Machine-learning estimates, not calculations

| Formula | Functional | Remark | Work of separation [J/m²] |
|---|---|---|---|
| ferroelectric orthorhombic ZrO2(110)/tetragonal AlInAs2(100) [zincblende (110)] interface | ML-r2SCAN+rVV10 | - | 1.21 |
| tetragonal SrHCl(001)/orthorhombic AgCuS(010) interface | ML-r2SCAN+rVV10 | - | 0.37 |
| cubic SrTl(110)/hexagonal Cr2AlC(10-10) interface | ML-r2SCAN+rVV10 | - | 1.48 |
| cubic NdB6(111)/cubic ZnSe(110) interface | ML-r2SCAN+rVV10 | this method failed a lab check: work of separation | 0.59 |
| tetragonal CuAlS2(110)/rhombohedral RbNdS2(10-14) interface | ML-r2SCAN+rVV10 | - | 0.58 |
| Cmcm TaB(001) on Fm-3m Yb(110) | ML-r2SCAN+rVV10 | - | 2.35 |
| P42/mnm MgF2(100) on P63/mmc LiO(10-12) | ML-r2SCAN+rVV10 | - | 1.58 |
| rutile RuO2(110)/α-Ta(110) interface | ML-r2SCAN+rVV10 | - | 4.96 |
| tetragonal MnAl(001)/NaCl-type NdS(100) interface | ML-r2SCAN+rVV10 | - | 2.06 |
| Fm-3m NdTe(100) on I-4 Ni3P(110) | ML-r2SCAN+rVV10 | - | 1.83 |
| B2 TiRe(100)/orthorhombic Zr3AlN(001) interface | ML-r2SCAN+rVV10 | - | 5.36 |
| orthorhombic Ag3Sn(100)/antiperovskite Ti3AlC(111) interface | ML-r2SCAN+rVV10 | - | 2.9 |